# Predictions of a model fitted to DFT for real and hypothetical materials (not calculations)

We ran ML-DFT (r2SCAN) on amorphous SiO2/HfO2 with an oxide layer of 75% Ge and 25% Ce (remark: a learned potential made the glass; this method failed a lab check; the HfO2 is largely crystalline) and found that its threshold-voltage change (ΔV_TH) is -0.296 V.